# Approximate values from a learned model for possibly hypothetical materials (not simulated directly)

Compound	Symmetry	System	Functional	Remark	Result
In(101) contact to monolayer MoSSe (Se side down)	-	-	ML-r2SCAN+rVV10 with HSE06 band edges	this method failed a lab check	electron barrier 0.55 eV
AlxGa1−xSb (x = 0.6875)–InxAl1−xAs (x = 0.8125) heterointerface, strained to GaSb (001)	-	-	ML-HSE06 + spin-orbit coupling	this method failed a lab check	hole barrier from the first layer into the second 0.36 eV
Co(10-10) contact to monolayer SnSe2	-	-	ML-r2SCAN+rVV10	-	unrelaxed work of separation 4.91 J/m²
BiYLa2Cs4S8	P2_1	-	ML-HSE06	-	predicted band gap 2.99 eV
Ca8(OH)14Os·H2O	P1	-	ML-r2SCAN+rVV10	-	shear modulus 24.4 GPa
Al3TlN4	Cm	diffusion of interstitial Al, ion charge: 3, path: the easiest	ML-HSE06 on a learned potential's paths	-	migration barrier 1.17 eV
cubic Xe(110)/rhombohedral CuAlO2(01-12) heterojunction	-	-	ML-r2SCAN+rVV10 with HSE06 band edges	-	valence offset (film less substrate) -2.40 eV
SnMg2MoTa8	C2/c	(110) surface	ML-r2SCAN	-	work function 3.90 eV